Estimates, from a fitted model

# ML-estimated Young's modulus [GPa]; ML-estimated thermal conductivity [W/(m K)]; ML-estimated enthalpy of formation ΔH_f [eV atom⁻¹]; ML-estimated bulk modulus B [GPa]
Mn0.036Ti0.324La0.43V0.21N is 260 3.88 -1.61 179
SiC0.9865Ir0.0305B0.015 (P63mc) is 388 84 -0.31 202
intermetallic Cr₀.₁Cu₀.₉ is 133 48.6 0.07 134
neodymium calcium germanide Nd₁.₈₁Ca₃.₁₉Ge₄ is 93 6.7 -0.81 57
Tm₂Er₂B₂Si₆O₂₁ is 185 3.47 -3.39 164
Fe0.8Mg0.2Sb2O4 is 60 2.20 -1.57 52
NbAlCOs is 288 20.9 -0.41 232
Cu₃Ge₀.₈₆Sb₀.₁₄S₄ is 81 2.90 -0.37 78
AgH10C6Ge3 is 17.8 1.88 0.12 13.0
titanium vanadium carbide Ti₀.₅₄V₀.₄₆C is 478 29.3 -0.78 257
potassium praseodymium chromium oxide K₃Pr₂Cr₃O₉ is 172 2.97 -2.66 119
Ni3O is 173 24.2 -0.45 184
rhodium carbide Rh₃C is 244 22.1 -0.01 266
iron manganese germanide Fe₀.₉₈Mn₀.₀₂Ge is 174 3.72 -0.11 138
Ga10Te3 is 55 16.0 -0.21 40.3
Bi₀.₂As₀.₈H₃C₂N₁₀ is 20.9 2.31 0.32 14.4